Machine-learning estimates for possibly hypothetical materials (not calculations):

With ML-DFT-r2SCAN, we obtain for the Y₂Ag₄Al₃ (0 1 0) surface (space group Fmmm) a surface energy per unit area of 1.3 J/m2.
Calculations on the La₆FeIn₂ (101̄0) surface (space group P6̄2m) with ML-DFT-PBEsol yield a surface energy per unit area of 0.8 J/m2.
Calculations on the (111) surface of FeAuAl2 (space group P4/mmm) with ML-DFT-r2SCAN yield a surface energy per unit area of 1.3 J/m2.
With ML-DFT-r2SCAN, we obtain for the Au₃Cd (1 1 0) surface (space group Pm3̄m) a surface energy per unit area of 0.9 J/m2.
With ML-r2SCAN+rVV10, we obtain for the CaMgSiS₄ (2 1 1) surface (space group Pmc2₁) a surface energy per unit area of 0.7 J/m2.
With ML-DFT-r2SCAN, we obtain for the Sr₈IrNi₂Au (0 0 1) surface (space group Cmmm) a surface energy per unit area of 0.5 J/m2.
Calculations on the DyO (0 1 0) surface (space group Cmcm) with ML-DFT-r2SCAN yield a surface energy per unit area of 1.0 J/m2.
Calculations on the K₂VSe₃ (0 1 0) surface (space group C2/m) with ML-r2SCAN+rVV10 yield a surface energy per unit area of 0.3 J/m2.